Surrogate-model predictions for possibly hypothetical materials.

1. (110) Ge4Re3Te3 surface in No. 229: ML-r²SCAN+rVV10 VBM depth below vacuum 4.79 eV
2. Cd3CoCr8S16 in P63mc, (11-20) surface: ML-DFT-r2SCAN VBM depth below vacuum 5.49 eV